Formula  Space group  Method  Stiffness matrix element C33 [GPa]
Ti6VNi5  P2/m  ML-DFT-r2SCAN  229
AlNb9 intermetallic  P4/mmm, no. 123  ML-DFT-r2SCAN  228
Hf3AuPt2Ge3  P-62m  ML-DFT-r2SCAN  226
actinium tin selenide Ac2Sn2Se5  P-3m1, no. 164  ML-r2SCAN+rVV10  58
MnCrAgPt9Rh  Pmc2_1, no. 26  ML-DFT-r2SCAN  318
Ba4Sr28Cu8Ag7 intermetallic  P4_322, no. 95  ML-DFT-r2SCAN  29
Pd5InTi intermetallic  P4/mmm, no. 123  ML-DFT-r2SCAN  212
In5Mg2Sn5 intermetallic  Immm, no. 71  ML-DFT-r2SCAN  54